Estimates, from a fitted model

For each compound: ML-estimated band gap [eV]; ML-estimated enthalpy of formation from the elements [eV atom⁻¹]
Tl2GeTe2.97S0.03: 0.42, -0.25
SnSe0.9I0.1: 0.92, -0.42
BaHgTe2: 1.08, -1.09
K1.4BaNa0.6O2: 3.97, -2.00
Hg0.87Cd0.13Se: 0.56, -0.28
Cs2Pd0.99In0.02I5.98: 1.08, -0.92
KCdV3S9: 1.31, -0.89
TlGaAs2Se6 (P-1): 1.60, -0.32